Throughout this document, values are a machine-learned model's estimates of what the named functional would produce, not calculations or measurements. Some random noise has been added.

As for a layer of Cd(0001) on a substrate of polar orthorhombic hafnia-type HfO2(110) with Zr at 0.90 monolayer coverage sandwiched between them (remark: this method failed a lab check: a work of adhesion's change between two substrates), the relaxed work of adhesion with ML-r2SCAN+rVV10 comes out at about 2.8 J/m².
The table lists the ML-r2SCAN relaxed work of separation for the Bi(0001)/zircon-type YVO4(100) stack with 8.2 atoms of B per square nanometre between the layers (remark: not checked against measurements) as 0.06 J/m2.
ML-HSE06 | the defect in Si (Fd-3m) made by adding an interstitial Ni atom to a vacancy decorated with four In on adjacent substitutional sites | interstitial trapping energy (energy before capture minus energy after, neutral charge states throughout) | about 1.59 eV
Based on ML-r2SCAN, the relaxed work of separation for W(110) bonded to Fe2P-type Pd2Si(11-21) with 1.3e15 atoms/cm² of Ti in between (remark: not checked against measurements) is estimated at 3.6 J/m².
The ML-HSE06 value of the pairwise binding energy for the Bi_As substitutional defect and La occupying one In site side by side in InGaAs2 (P-4m2) (remark: all defects neutral) is 0.80 eV.
The predicted dopant segregation energy (best interface site relative to the semiconductor interior, negative if the interface is preferred) for Al on a host lattice site at an interface site in the Nb3Rh/Si(110) stack (remark: an idealized interface), using ML-r2SCAN, is about -1.47 eV.
Note on the vanadium interstitial at the boundary between Si(111) and a film of Cd (hcp) (remark: an idealized interface): best-site segregation energy with ML-r2SCAN is about -0.9 eV.
The ML-HSE06 functional places the binding energy (drop in energy from two distant neutral defects to one neutral pair) for zircon, ZrSiO4 containing the B_i defect and a single Pt atom replacing Zr as nearest neighbours at about 7.8 eV.
